crystal; symmetry; method; remark; result
Al0.3125Ga0.6875As/Al0.0625Ga0.9375As0.375P0.625 on GaAs(001); -; ML-HSE06+SOC; this method failed a lab check; electron barrier from the first layer into the second -0.03 eV
TiV₂Tc₂Ru; Cmmm; ML-r²SCAN; -; predicted band gap 0.00 eV
cobalt disilicide (110)–single-layer WSSe (Se side down) interface; -; ML-r2SCAN+rVV10; -; unrelaxed work of separation 0.45 J/m²
Ba₅Sc₃O₁₅Cl; P6₃cm; ML-r²SCAN; -; predicted band gap 3.07 eV
Sr₁₂BiSb₃I₁₈; P2; ML-r2SCAN+rVV10; -; mean electron mass 0.56 electron masses
(0 0 1)-oriented YbAg₂ surface; I4/mmm; ML-r²SCAN; -; work function 4.14 eV
amorphous SiO2/HfO2 with an oxide layer of 50% Ge and 50% Sr; -; ML-r²SCAN; "a learned potential made the glass; this method failed a lab check; the HfO2 is largely crystalline"; threshold shift -0.633 V
Pt3Cd on amorphous SiO2; -; ML-r²SCAN; a learned potential made the glass; unrelaxed work of separation 0.43 J/m²